Values estimated by a neural network for possibly hypothetical materials (not simulated directly):

With ML-r²SCAN, from the Fermi surface, we obtain for cubic N4 W3 Zn1 (Pm$\bar{3}$m, cubic) an average plasma frequency ω$_{p}$ of 7.1 eV.